Estimates for ideal, clean interfaces

## cubic Y2C3(110)/trigonal SiO2(01-11) interface
surrogate r2SCAN+rVV10 results
remark: this method failed a lab check: work of separation
work of interfacial separation: 2.65 J/m2

## Nb(110) on B-ended ReB2(0001) (rhenium diboride structure)
surrogate r2SCAN+rVV10 results
remark: this method has passed no lab check, and failed one on pairs that react
work of separation (WoS): 4.83 J/m2

## cubic TiN(100)/cubic PbS(111) interface
surrogate r2SCAN+rVV10 results
remark: this method failed a lab check: work of separation
work of interfacial separation: 0.47 J/m2

## cubic Fe3Si(111)/trigonal MgI2(0001) interface
surrogate r2SCAN+rVV10 results
remark: this method failed a lab check: work of separation
work of interfacial separation: 0.31 J/m2

## R-3c Zr3O(0001) on R-3c Al2O3(0001)
surrogate r2SCAN+rVV10 results
remark: this method failed a lab check: work of separation
work of interfacial separation: 2.03 J/m2

## P-3m1 AgScSe2(10-12) on R-3c Ga2O3(01-12)
surrogate r2SCAN+rVV10 results
work of interfacial separation: 1.01 J/m2

## Fm-3m Cu(111) on P63/mmc Cd(0001)
surrogate r2SCAN+rVV10 results
work of interfacial separation: 2.06 J/m2

## orthorhombic CuSe2(010)/tetragonal TiAl(101) interface
surrogate r2SCAN+rVV10 results
work of interfacial separation: 2.12 J/m2

## hexagonal Ti3Al(20-21)/monoclinic NbAs2(10-1) interface
surrogate r2SCAN+rVV10 results
work of interfacial separation: 3.49 J/m2

## tetragonal Mo2N(100)/cubic CaF2(111) interface
surrogate r2SCAN+rVV10 results
remark: this method failed a lab check: work of separation
work of interfacial separation: 0.52 J/m2

## Cmcm TaB(001) on Pm-3m TmTl(111)
surrogate r2SCAN+rVV10 results
work of interfacial separation: 2.97 J/m2

## cubic Fe3Al(110)/tetragonal PtS(101) interface
surrogate r2SCAN+rVV10 results
remark: this method failed a lab check: work of separation
work of interfacial separation: 2.84 J/m2